{"formula": "AgScO2 (0001) grown on Ta3N5 (001)", "xc": "ML-r2SCAN+rVV10", "remark": "this method failed a lab check", "work of interfacial separation [J m⁻²]": 2.1}
{"formula": "GaSb (111)A grown on trigonal Pr2O3 (01-11)", "xc": "ML-r2SCAN+rVV10", "remark": "this method failed a lab check", "work of interfacial separation [J m⁻²]": 0.9}
{"formula": "TiSe2 (0001) grown on CaGa2As2 (10-14), coincidence cell 2", "xc": "ML-r2SCAN+rVV10", "remark": "this method failed a lab check", "work of interfacial separation [J m⁻²]": 0.6}
{"formula": "CuInSe2 (101) grown on InSe (0001) (P63/mmc)", "xc": "ML-r2SCAN+rVV10", "remark": "this method failed a lab check", "work of interfacial separation [J m⁻²]": 0.2}
{"formula": "V8N (110) grown on BAs (100)", "xc": "ML-r2SCAN+rVV10", "remark": "this method failed a lab check", "work of interfacial separation [J m⁻²]": 4.1}
{"formula": "Nb3Sn (110) grown on trigonal SiO2 (10-10)", "xc": "ML-r2SCAN+rVV10", "remark": "this method failed a lab check", "work of interfacial separation [J m⁻²]": 3.6}
{"formula": "C2/m MgV2O6(001) on F-43m ZnSe(100)", "xc": "ML-r2SCAN+rVV10", "remark": "this method failed a lab check", "work of interfacial separation [J m⁻²]": 0.5}
{"formula": "LaOF (100) grown on CsPbCl3 (110)", "xc": "ML-r2SCAN+rVV10", "remark": "this method failed a lab check", "work of interfacial separation [J m⁻²]": 0.7}
{"formula": "Nb (110) grown on LaLuO3 (001)", "xc": "ML-r2SCAN+rVV10", "remark": "this method failed a lab check", "work of interfacial separation [J m⁻²]": 2.1}
{"formula": "cubic CdS (110) grown on CaZn2As2 (0001)", "xc": "ML-r2SCAN+rVV10", "remark": "this method failed a lab check", "work of interfacial separation [J m⁻²]": 0.7}
{"formula": "TaSe3 (10-1) grown on SrCaGe (001)", "xc": "ML-r2SCAN+rVV10", "remark": "this method failed a lab check", "work of interfacial separation [J m⁻²]": 1.2}
{"formula": "Fm-3m PbS(110) on I4/mmm SrO2(001)", "xc": "ML-r2SCAN+rVV10", "remark": "this method failed a lab check", "work of interfacial separation [J m⁻²]": 0.4}